Machine-learning estimates, not calculations

Within ML-HSE06, the W_Ga-V_Ga pair [-2] in GaN (P63mc) (wurtzite) is found to have a diffusion barrier of 2.85 eV.
Within estimated r2SCAN, the +1 state of Ru on interstitial sites in WSe2 (P63/mmc) (bulk 2H) is found to have a hopping barrier for long-range diffusion of 1.23 eV.
Within ML-predicted HSE06, the C interstitial [+4] in bixbyite In2O3 is found to have a diffusion barrier of 1.81 eV.
Sr on Zn moving with a neighbouring V_Zn [-2] in ZnS (F-43m) (zinc-blende) was studied in ML-estimated r2SCAN, where its long-range migration barrier equals 1.75 eV.
The -1 state of the interstitial I atom in TiO2 (rutile) was studied in ML-r2SCAN, where its migration enthalpy equals 1.41 eV.
Within ML-r2SCAN, Ga_Ge–V_Ge pair carrying total charge -5 in GeO2 (rutile) is found to have a migration enthalpy of 2.31 eV.
The Fe_Sn–V_Sn complex with charge -4 in SnO2 (rutile) was studied in ML-predicted r2SCAN, where its activation energy for migration equals 2.44 eV.
C(i), q = -2 in ZrSiO4 (I41/amd) (zircon-type) was studied in ML-HSE06, where its migration barrier equals 1.33 eV.